| Crystal | Symmetry | Case | Method | Activation barrier for hopping [eV] |
|---|---|---|---|---|
| DySbO3 | Pnma, no. 62 | O vacancy (V_{O}) diffusion, ion charge: -2, path: the easiest | ML-HSE06 on a learned potential's paths | 0.55 |
| Rb2KI3 | I4mm, no. 107 | K interstitial migration, ion charge: 1, path: the easiest | ML-r2SCAN+rVV10 on a learned potential's paths | 0.21 |
| HgTe2 | I4/mcm | Hg migration by the vacancy mechanism, charge: 2, path: the easiest | ML-HSE06 on a learned potential's paths | 0.66 |
| Ta3AlPt3C3 | I4122, no. 98 | Ta interstitial migration, path: the easiest | ML-r2SCAN on a learned potential's paths | 1.40 |
| RuTeSe | Pca21 | Se migration by the vacancy mechanism, charge: -2, path: the easiest | ML-r2SCAN+rVV10 on a learned potential's paths | 2.34 |
| InBO3 | P63/mmc, no. 194 | O vacancy (V_{O}) diffusion, ion charge: -2, path: the easiest | ML-HSE06 on a learned potential's paths | 1.22 |
| Be2V(PO4)2 | P-3, no. 147 | P interstitial migration, ion charge: 1, path: the easiest | ML-r2SCAN+U on a learned potential's paths | 1.65 |
| fcc Ge | - | Ge vacancy (V_{Ge}) diffusion, path: the easiest | ML-r2SCAN on a learned potential's paths | 0.28 |
| AlPS4 | I-4, no. 82 | Al interstitial migration, ion charge: 1, path: the easiest | ML-r2SCAN+rVV10 on a learned potential's paths | 0.99 |
| MgCd2As2 | Ibca, no. 73 | Cd vacancy (V_{Cd}) diffusion, ion charge: 2, path: the easiest | ML-r2SCAN+rVV10 on a learned potential's paths | 0.66 |
| Ba3InSb4Pd5Au | I-4m2, no. 119 | Pd vacancy (V_{Pd}) diffusion, path: the easiest | ML-r2SCAN+rVV10 on a learned potential's paths | 1.16 |
| Zn2GeSiN4 | Cccm, no. 66 | Zn interstitial migration, ion charge: 2, path: the easiest | ML-r2SCAN on a learned potential's paths | 0.43 |
| GeTa2O6 | P1 | Ge migration by the vacancy mechanism, charge: 3, path: the easiest | ML-HSE06 on a learned potential's paths | 1.68 |
| Mn7Ge4 | Cm, no. 8 | Ge vacancy (V_{Ge}) diffusion, path: the easiest | ML-r2SCAN on a learned potential's paths | 0.66 |
| Sc5VRu6 | Cmmm, no. 65 | Sc vacancy (v_{Sc}) diffusion, path: the easiest | ML-r2SCAN on a learned potential's paths | 1.12 |
| Zn2SSiN4 | I-4, no. 82 | Zn interstitial migration, ion charge: 2, path: the easiest | ML-HSE06 on a learned potential's paths | 0.50 |
| Zr18Mo4C11N3 | I4/m, no. 87 | C vacancy (V_{C}) diffusion, path: the easiest | ML-r2SCAN on a learned potential's paths | 3.63 |
| ScAlY2 | I-42d, no. 122 | Sc vacancy (V_{Sc}) diffusion, ion charge: 1, path: the easiest | ML-HSE06 on a learned potential's paths | 0.75 |
| bixbyite Lu2O3 | - | Lu interstitial migration, ion charge: 3, path: the easiest | ML-r2SCAN on a learned potential's paths | 1.67 |
| NiPtGe | P4/nmm | Ni migration by the vacancy mechanism, path: the easiest | ML-r2SCAN on a learned potential's paths | 1.52 |
| Fe | Fm-3m, no. 225 | Fe interstitial migration, path: the easiest | ML-r2SCAN on a learned potential's paths | 0.16 |
| ScRh2B2 | I4/mmm | B migration by the interstitial mechanism, path: the easiest | ML-r2SCAN on a learned potential's paths | 1.27 |
| LaFe2GeN | Cmcm, no. 63 | N vacancy (V_{N}) diffusion, path: the easiest | ML-r2SCAN on a learned potential's paths | 2.43 |
| BAsO3Se | P21 | B migration by the vacancy mechanism, charge: 2, path: the easiest | ML-HSE06 on a learned potential's paths | 1.61 |